Neural-network predictions (not simulated directly):

ML-r²SCAN with HSE06 band edges predicts that Hf3Rh5 on Si(111), with segregated Se (remark: this method failed a lab check) has an n-type barrier height of 0.48 eV.
ML-r²SCAN+rVV10 with HSE06 band edges predicts that a Br atom occupying a S lattice site (BrS) in gallium(II) sulfide (P-6m2) (remark: further charges may be stable) has a (1+/0) CTL above the VBM of 1.72 eV.
ML-hybrid DFT (HSE06) gives BiKAs2S6 (P21) an ion-clamped dielectric constant of 5.95.
ML-DFT (r2SCAN) predicts that Hg2Al2ZrGeO6(BO3)2 (P1) has a bulk modulus B of 129 GPa.
ML-r²SCAN on a learned potential's paths gives Ge migration by the vacancy mechanism in K3Ge5 (Cmcm) (path: the easiest) an Em of 0.90 eV.
ML-DFT (r2SCAN) predicts that InFeSc2C (P4/mmm) has a bulk resistivity at room temperature of 31.8 μΩ·cm.
ML-DFT (r2SCAN) predicts that La2MgAl3 (P63/mmc) has a free-carrier plasma frequency of 3.03 eV.
ML-DFT (r2SCAN) gives Zn2CaBaGeO8 (P3m1) (300 K) a κ_lat without phonon-isotope scattering of 2.12 W/m-K.
ML-DFT (r2SCAN) predicts that Tl2CrO6 (C2/c) has a hole effective mass of 2.51 m0.
ML-r²SCAN+rVV10 gives Mo2C(010) covered by SrO(100) (remark: this method failed a lab check) a work per unit area to separate the interface into two free surfaces of 1.72 J/m^2.
ML-r²SCAN+rVV10 with HSE06 band edges predicts that Pm-3m K3OI(100) on P3221 SiO2(10-10) has a valence band discontinuity ΔEv (positive if higher in K3OI) of 4.11 eV.
ML-DFT (r2SCAN) gives the (110) surface of NiGa2Zn (Fm-3m) a WF of 4.50 eV.
ML-DFT (r2SCAN) predicts that Ba4Te3S (P2/c) has an ion-clamped dielectric constant of 5.13.
ML-DFT (r2SCAN) predicts that AgTiMn2 (R3) has a predicted band gap of 0.00 eV.
ML-r²SCAN+U predicts that Co2SrBaO6 (P-6m2) (remark: without LO-TO splitting) has a top zone-centre optical mode of 665 cm^-1.
ML-DFT (r2SCAN) gives the (100) face of Fe2MnPa3C6 (Amm2) a surface energy γ of 1.83 J/m^2.